{"formula": "(1 1 1)-oriented LaPd6Sn surface", "sg": "Fm-3m", "xc": "ML-DFT-r2SCAN", "ΔE_H2O* (r2SCAN) [eV]": -0.74}